# Values estimated by a neural network (not simulated directly)

At the ML-r2SCAN+rVV10 with HSE06 band edges level, Cu(111) on a LaPO4(010) (monazite structure) substrate shows an E_c − E_F at the interface of 3.62 eV. According to ML-DFT (r2SCAN), the (001) surface of Ba3B14 (P4/mmm) has a surface formation energy of 1.01 J/m^2. At the ML-r2SCAN+rVV10 with HSE06 band edges level, the Pt(111)–1L-InSe interface (remark: this method failed a lab check) shows an E_c − E_F at the interface of 0.65 eV. According to an ML model of a dielectric-dependent hybrid + SOC, NaTaO3/KTa0.75Sb0.25O3 on LSAT(001) (remark: this method failed a lab check) has a conduction band discontinuity ΔE_c (positive if higher in KTa0.75Sb0.25O3) of -0.23 eV. At the ML-r2SCAN+U level, Rb6NiSi2O8 (P-1) shows a compression modulus of 36.6 GPa. According to ML-DFT (r2SCAN), Sr8Pt2In (No. 12) has a predicted energy band gap of 0.00 eV. According to ML-DFT (r2SCAN), ScNi2 on GaSb(001) has an interfacial energy of 0.35 J/m^2. At the ML-r2SCAN+rVV10 level, monolayer MoSe2 on ZrSiS shows a work of separation without relaxation of 0.30 J/m^2. According to ML-r2SCAN+rVV10, paired Ti-on-Co and Co-on-Ti antisites in TiCoNi3W2S14 (No. 25) (charge: 0) has a formation energy of a close antisite pair of 0.25 eV. At the ML-DFT (r2SCAN) level, paired In-on-Ti and Ti-on-In antisites in Ti6CoIn2 (No. 12) (charge: 0) shows a formation energy of a close antisite pair of 0.84 eV. At the ML-DFT (r2SCAN) level, Mg2CuAg8 (No. 123) shows a compression modulus of 91 GPa. At the ML-r2SCAN+rVV10 level, CaSrMgP2 (No. 36) shows a hole mass of 0.62 m_e. According to ML-r2SCAN with hybrid band edges, an a-La0.9Co0.1O1.5 gate dielectric on 4H-SiC (remark: a learned potential made the glass; this method failed a lab check) has a ΔE_c (La0.9Co0.1O1.5 relative to 4H-SiC) of 0.21 eV. At the ML-DFT (r2SCAN) level, La6IrPt5 (Immm) shows a compression modulus of 92 GPa. At the ML-DFT (r2SCAN) level, FeCo6B5N3 (R3m) shows a modulus of rigidity (G) of 146 GPa. According to ML-DFT (r2SCAN), melt-quenched amorphous Si25.1Mg8.9Ti4.6O47.9N13.5 (remark: a learned potential made the glass) has a predicted E_g including tail states of 2.30 eV. According to ML-r2SCAN+rVV10, TaPtTe5 (No. 63) has an enthalpy of formation of -0.39 eV/atom. According to ML-DFT (r2SCAN), the (101) Mg4Zr3Si2W2N12 surface (No. 59) has a surface formation energy of 1.95 J/m^2. According to ML-HSE06 + SOC, the In0.25Ga0.75As0.1875Sb0.8125–Hg0.25Cd0.75S0.125Se0.875 heterointerface, pseudomorphic on GaSb(001) (remark: this method failed a lab check) has a conduction band discontinuity ΔE_c (positive if higher in Hg0.25Cd0.75S0.125Se0.875) of -0.54 eV. According to ML-hybrid DFT (HSE06), BaCuGe2O6 (I4/mmm) has an electronic contribution to the dielectric constant of 3.24. According to an ML model of a dielectric-dependent hybrid + SOC, the SrZrO3–SrTi0.25Zr0.75O3 heterointerface, pseudomorphic on LaInO3(001) (remark: this method failed a lab check) has a valence band discontinuity ΔE_v (positive if higher in SrZrO3) of -0.27 eV. At the ML-r2SCAN+rVV10 level, the hexagonal LaSeF(0001)/tetragonal HfO2(101) interface (remark: this method failed a lab check) shows a separation work of 1.07 J/m^2. According to ML-r2SCAN+rVV10, melt-quenched amorphous Sb-Te-Si (30 at.% Te and 19 at.% Si, balance Sb) (remark: a learned potential made the glass) has an E_form of 0.09 eV/atom. At the ML-DFT-PBEsol level, the (100) surface of BaCu2O3 (I41/amd) shows an ionization potential (IP) of 3.90 eV. According to ML-DD-RSH-CAM, antisite selenium on the magnesium sublattice (SeMg) in MgSe (No. 186) (remark: further charges may be stable) has a (0/−) acceptor level above the valence band of 2.92 eV. At the ML-hybrid DFT (HSE06) level, melt-quenched amorphous Se-Ge-As-S (30 at.% Ge, 24 at.% As and 9 at.% S, balance Se) (remark: a learned potential made the glass) shows a predicted E_g excluding tail states of 1.93 eV. At the ML model of the study of a defect (r2SCAN+rVV10, against HSE06's band edges, with one trapped carrier's self-interaction removed) level, hydrogen in an interstitial position (H(i)) in SnS2 (No. 164) (remark: further charges may be stable) shows a defect formation energy E_f (E_F at midgap, most favorable chemical potentials) of 0.62 eV. At the ML-hybrid DFT (HSE06) level, MnGa2O4·2H2O (No. 15) shows an electronic contribution to the dielectric constant of 3.10. At the ML-DFT (r2SCAN) level, LaNb9Pd2Ru3 (No. 223) shows an enthalpy of formation of -0.18 eV/atom. At the ML-PBEsol+U level, MgAg2Pd2F8 (No. 4) shows a total (electronic + ionic) dielectric constant of 7.0. At the ML-r2SCAN+rVV10 with HSE06 band edges level, Sb(0001) on a CeO2(111) (fluorite structure) substrate shows an E_c − E_F at the interface of 1.01 eV. At the ML-DFT (r2SCAN) level, the (101) PbZr31O64 surface (No. 111) (from the bulk band edges) shows an ionization potential (IP) of 7.06 eV.